Values estimated by a neural network for materials that may not exist:

[ML-r²SCAN] Zr6ScIn (Pm-3), (210) surface: work function = 3.66 eV
[ML-r²SCAN] Al3InMo6S12 (R-3, rhombohedral): shear modulus = 32.0 GPa